Estimates, from a fitted model

# ML-estimated melting point [K]; ML-estimated atomic volume [Å³]; ML-estimated enthalpy of formation [eV/atom]; ML-estimated characteristic Debye temperature [K]; ML-estimated thermal conductivity [W/(cm K)]
Pt2Zn3 = 1333, 15.03, -0.50, 290, 0.69
GeNi2Sc = 1673, 13.56, -0.67, 390, 0.120
RhSr = 1249, 25.7, -0.22, 200, 0.307
Cl15Pb4Pd2Rb3 = 662, 28.5, -1.38, 140, 0.00492
As2Mn = 1105, 17.56, -0.27, 350, 0.0477
AuO2 = 899, 12.76, 0.06, 260, 0.188
NaLuF4 = 1223, 12.54, -3.97, 340, 0.0397
Br2S = 337, 31.0, -0.16, 130, 0.0150
Br10Pr3Tl = 875, 31.4, -2.08, 150, 0.00361
Rb1.7Cs0.3TeBr6 = 951, 35.4, -1.17, 130, 0.00426
Br11Cs4Pb2Pr = 923, 39.2, -1.73, 120, 0.00238
Ag2HgS4Sn = 1104, 24.3, -0.30, 180, 0.0072
Rb2Ti = 607, 54.8, 0.20, 99, 0.118
Hg5Sb2Se4Te4 = 780, 29.6, -0.19, 130, 0.00377
SrTe2 = 1381, 34.6, -1.29, 200, 0.0142
Cl6Hg6P4Zr = 749, 24.1, -0.75, 170, 0.0073